Surrogate-model predictions

| compound | symmetry | system | method | remark | result |
|---|---|---|---|---|---|
| wurtzite GaN | P63mc | hafnium replacing a gallium atom paired with a gallium atom at an interstitial site | surrogate HSE06 | - | binding energy when E_F lies at mid-gap -0.89 eV |
| diamond cubic Si | Fd-3m | interstitial Cr with H at a site normally held by Si as its nearest neighbour | surrogate HSE06 | - | binding energy at E_F = the conduction band's bottom 1.64 eV |
| β-Si3N4 | - | interstitial Sb atoms with charge -1 | ML-predicted HSE06 | - | migration enthalpy 0.32 eV |
| β-Ga2O3 | C2/m | V_Ga-Be_i pair | surrogate HSE06 | shallow levels aren't counted | 0/-1 charge-state transition energy above the VBM 1.71 eV |